Estimates for ideal, clean interfaces

estimated r2SCAN+rVV10 gives NbIr(110) on top of La₂O₂Se(011̄1) (remark: this method failed a lab check: work of separation) a work of separation of 1.94 J/m².

estimated r2SCAN+rVV10 predicts that ThP(100) on top of LiC(011) (remark: this method failed a lab check: work of separation) has a work of separation of 0.87 J/m².

estimated r2SCAN+rVV10 predicts that HfRu(110) on top of Pt(100) has a work of separation of 5.38 J/m².

estimated r2SCAN+rVV10 gives SrSe(100) on top of ferroelectric orthorhombic HfO₂(100) a work of separation of 0.77 J/m².

estimated r2SCAN+rVV10 gives InGaSb₂(100) [zincblende (110)] on top of CaIn₂P₂(0001) a work of separation of 1.3 J/m².

estimated r2SCAN+rVV10 gives I4/mcm Ta2Si(112) on Pm-3m YbHg(111) a work of separation of 2.49 J/m².

estimated r2SCAN+rVV10 predicts that TaN(112̄0) [P6̄2m] on top of NdOCl(001) (remark: this method failed a lab check: work of separation) has a work of separation of 0.39 J/m².

estimated r2SCAN+rVV10 gives ZnSe(110) on top of ZnSnP₂(110) a work of separation of 1.43 J/m².